ML-r2SCAN with hybrid band edges gives gallium nitride covered by a-Ta₀.₈Sn₀.₂O₁.₆ (remark: a learned potential made the glass; this method failed a lab check) a conduction band offset ΔEc (positive if lower in the semiconductor) of 1.03 eV. ML-r2SCAN with hybrid band edges gives germanium covered by a-Si₀.₇La₀.₃O₁.₁₃N₀.₄₈ (remark: a learned potential made the glass; this method failed a lab check) a conduction band offset ΔEc (positive if lower in the semiconductor) of 3.14 eV.